Estimates for ideal, clean interfaces

Q: What does ML-estimated r2SCAN+rVV10 give for the Pd3Sn(100) [Pm-3m]/Er(10-10) [P6_3/mmc] interface?
A: The interface separation energy is 4.14 J/m^2.

Q: What does ML-estimated r2SCAN+rVV10 give for the Ru(0001) [P6_3/mmc]/ZrMo2(110) [Fd-3m] interface?
A: The interface separation energy is 5.12 J/m^2.

Q: What does ML-estimated r2SCAN+rVV10 give for Pm-3m ZrRh3(100) on Pm-3m TaIr3(100)?
A: The interface separation energy is 7.35 J/m^2.

Task: estimate the ML-estimated r2SCAN+rVV10 result for the WSe2(0001) [P6_3/mmc]/LaCuO2(11-20) [R-3m] interface.
Answer: interface separation energy 0.42 J/m^2

Task: estimate the ML-estimated r2SCAN+rVV10 result for the BaAg5(0001) [P6/mmm]/Na(100) [Im-3m] interface.
Answer: interface separation energy 1.12 J/m^2

Task: estimate the ML-estimated r2SCAN+rVV10 result for the SrN2O6(100) [Pa-3]/HgF2(100) [Fm-3m] interface.
Answer: interface separation energy 0.72 J/m^2

Q: What does ML-estimated r2SCAN+rVV10 give for the Ni3Si(110) [Pm-3m]/CaIn2P2(0001) [P6_3/mmc] interface (remark: this method failed a lab check: work of separation)?
A: The interface separation energy is 3.08 J/m^2.

Q: What does ML-estimated r2SCAN+rVV10 give for the ZnSiAs2(110) [I-42d]/CaF2(110) [Fm-3m] interface?
A: The interface separation energy is 0.82 J/m^2.

Q: What does ML-estimated r2SCAN+rVV10 give for the SiO2(01-11) [P3_221]/MgSb2O6(001) [P4_2/mnm] interface?
A: The interface separation energy is 2.17 J/m^2.

Q: What does ML-estimated r2SCAN+rVV10 give for the La(111)–Al-terminated 211 MAX-type Ta2AlC(0001) interface (remark: this method has passed no lab check, and failed one on pairs that react)?
A: The work of interfacial separation per unit area is 2.54 J/m^2.

Task: estimate the ML-estimated r2SCAN+rVV10 result for I4/mmm Sr2ZnN2(001) on P42/nmc ZrO2(100).
Answer: interface separation energy 0.98 J/m^2

Q: What does ML-estimated r2SCAN+rVV10 give for P213 PdGa(110) on P63/mmc Ti(10-10)?
A: The interface separation energy is 3.83 J/m^2.

Q: What does ML-estimated r2SCAN+rVV10 give for the CuCl(110) [F-43m]/BiO2(100) [C2/c] interface?
A: The interface separation energy is 0.26 J/m^2.

Q: What does ML-estimated r2SCAN+rVV10 give for P63mc ZnS(10-10) on Pnnm Bi2O2S(110)?
A: The interface separation energy is 0.65 J/m^2.

Q: What does ML-estimated r2SCAN+rVV10 give for the CaH2(001) [Pnma]/MgO(100) [Fm-3m] interface?
A: The interface separation energy is 0.73 J/m^2.

Q: What does ML-estimated r2SCAN+rVV10 give for the LuMg(111) [Pm-3m]/InSb(110) [F-43m] interface (remark: this method failed a lab check: work of separation)?
A: The interface separation energy is 2.31 J/m^2.

Q: What does ML-estimated r2SCAN+rVV10 give for the MoTe2(001) [P2_1/m]/TbVO4(110) [I4_1/amd] interface (remark: this method failed a lab check: work of separation)?
A: The interface separation energy is 0.29 J/m^2.

Task: estimate the ML-estimated r2SCAN+rVV10 result for the TiC(100) [Fm-3m]/Ir2Si(001) [Pnma] interface.
Answer: interface separation energy 2.9 J/m^2

Task: estimate the ML-estimated r2SCAN+rVV10 result for Pm-3m TbHg(110) on R3m GeTe(11-20) (remark: this method failed a lab check: work of separation).
Answer: interface separation energy 1.58 J/m^2

Q: What does ML-estimated r2SCAN+rVV10 give for the CaSe(100) [Fm-3m]/ZnTiO3(10-14) [R-3] interface?
A: The interface separation energy is 0.77 J/m^2.

Q: What does ML-estimated r2SCAN+rVV10 give for the Mg3Sb2(0001) [P-3m1]/RbTmS2(10-14) [R-3m] interface?
A: The interface separation energy is 0.9 J/m^2.

Task: estimate the ML-estimated r2SCAN+rVV10 result for the FeNi3(110) [Pm-3m]/Nb3B2(100) [P4/mbm] interface.
Answer: interface separation energy 4.41 J/m^2

Task: estimate the ML-estimated r2SCAN+rVV10 result for the Cu3Au(111)–Y-terminated aluminium diboride-type YB2(11−21) interface (remark: this method has passed no lab check, and failed one on pairs that react).
Answer: work of interfacial separation per unit area 2.33 J/m^2

Q: What does ML-estimated r2SCAN+rVV10 give for the CuS2(110) [Pa-3]/Mo2N(100) [I4_1/amd] interface?
A: The interface separation energy is 2.84 J/m^2.